Surrogate-model predictions

Crystal, Space group, System, Theory, Result
α-Al2O3, R-3c, complex of the Mo_Al substitutional defect and the Cl_O substitutional defect at nearest-neighbour separation, estimated HSE06, binding energy (positive if they attract) (between neutral defects) 2.94 eV
monoclinic HfO2, P21/c, complex of Be on the Hf site and substitutional Mg on the Hf sublattice, ML-predicted HSE06, binding energy (positive if they attract) (between neutral defects) 1.46 eV
wurtzite GaN, -, Sc atom occupying a Ga site beside an Ag_Ga substitution, surrogate HSE06, binding energy of the complex formed via Ag_Ga(-1) + Sc_Ga(0) → Ag_Ga–Sc_Ga(-1) 0.09 eV
wurtzite AlN, -, Ti substituting for Al as a nearest neighbour of one As atom in place of a host N atom, ML-estimated HSE06, neutral binding energy 0.49 eV
zinc-blende GaSb, F-43m, substitutional Al on the Ga sublattice next to substitutional Sr on the Ga sublattice, estimated HSE06, binding energy associated with Al_Ga(0) + Sr_Ga(-1) + h⁺ → Al_Ga–Sr_Ga(0) 0.06 eV
Ge-I, -, B_Ge-Na_i complex, estimated HSE06, binding energy (positive if they attract) (between neutral defects) 1.01 eV
diamond cubic Si, -, nearest-neighbor pair of a Mn interstitial and substitutional Sn on the Si sublattice, ML-predicted HSE06, binding energy associated with Sn_Si(0) + Mn_i(+1) → Sn_Si–Mn_i(+1) 0.17 eV
bulk 2H-WS2, -, one Nb atom in place of a host W atom next to a single P atom replacing S, estimated HSE06, binding energy (attraction positive) for Nb_W(-1) + P_S(0) → Nb_W–P_S(-1) -0.1 eV
beta-Ga2O3, -, B on the Ga site paired with Fe replacing a Ga atom, estimated HSE06, stabilization energy of the pair in B_Ga(0) + Fe_Ga(+1) → B_Ga–Fe_Ga(+1) 0.24 eV
monoclinic ZrO2, P21/c, F_O-W_Zr pair, surrogate HSE06, reaction energy gain for F_O(+1) + W_Zr(0) → F_O–W_Zr(+1) 0.02 eV
bixbyite In2O3, -, Mo on In's site next to interstitial Cr, ML-predicted HSE06, binding energy evaluated at the host's own trapped hole's level -2.72 eV
rutile GeO2, P42/mnm, Cu on Ge's site next to a vacancy of Ge, estimated HSE06, binding energy for E_F pinned at the valence band's top 1.68 eV